Estimated by a model fitted to DFT

A defect pair of Fe at an interstitial site and substitutional Mg on the Hf site in baddeleyite-type hafnium(IV) oxide was studied in estimated HSE06, where its complex binding energy (Mg$_{\mathrm{Hf}}$′′ + Fe$_{\mathrm{i}}^{•}$ → (Mg$_{\mathrm{Hf}}$-Fe$_{\mathrm{i}}$)′, positive if bound) equals 1.23 eV.